# Surrogate-model predictions for possibly hypothetical materials (not simulated directly)

Mg15NiO16 [P-1]
functional: ML-DFT-HSE06
electronic polarizability: 29.7 Å³ per formula unit

K7NaBr8O24 [R3m]
functional: ML-DFT-r2SCAN
electronic polarizability: 55.3 Å³ per formula unit

Ta2N3F [Amm2]
functional: ML-DFT-r2SCAN
electronic polarizability: 12.6 Å³ per formula unit

NiGaCrO4 [Imma]
functional: ML-DFT-HSE06
electronic polarizability: 8.7 Å³ per formula unit

MgCuGeCO6 [C2/m]
functional: ML-r2SCAN+U and HSE06
electronic polarizability: 10.4 Å³ per formula unit

AlBO3 [R-3]
functional: ML-DFT-HSE06
electronic polarizability: 3.64 Å³ per formula unit

CH3Cl3S [P2_1/c]
functional: ML-DFT-HSE06
electronic polarizability: 12.9 Å³ per formula unit

BaSiAs2S6 [P2_1/c]
functional: ML-r2SCAN and r2SCAN+rVV10
electronic polarizability: 34.3 Å³ per formula unit

Tl2Al2GeS8 [Cmc21]
functional: ML-DFT-r2SCAN
electronic polarizability: 49.1 Å³ per formula unit

Ca2Pd(VO4)2 [C2/m]
functional: ML-DFT-r2SCAN
electronic polarizability: 22.0 Å³ per formula unit

PbSrF4 [P-1]
functional: ML-DFT-HSE06
electronic polarizability: 7.9 Å³ per formula unit

Sr3VO6 [Cmc21]
functional: ML-DFT-r2SCAN
electronic polarizability: 20.2 Å³ per formula unit

Li2CdSiSe4 [I-42m]
functional: ML-r2SCAN and r2SCAN+rVV10
electronic polarizability: 26.1 Å³ per formula unit

ZnSrTe2 [R-3m]
functional: ML-DFT-HSE06
electronic polarizability: 20.5 Å³ per formula unit

CsKAl2As4P4O24 [P1]
functional: ML-DFT-r2SCAN
electronic polarizability: 37.2 Å³ per formula unit

KCaN [Pnma]
functional: ML-DFT-r2SCAN
electronic polarizability: 8.2 Å³ per formula unit